{"formula": "CaMgNiF6", "sg": "P42nm, No. 102", "xc": "ML-r2SCAN+U", "bulk modulus B0 [GPa]": 95}
{"formula": "AgSn4Se8", "sg": "R-3m, No. 166", "case": "(01-15)-oriented surface", "xc": "ML-RPBE", "surface energy γ [J/m2]": 0.07}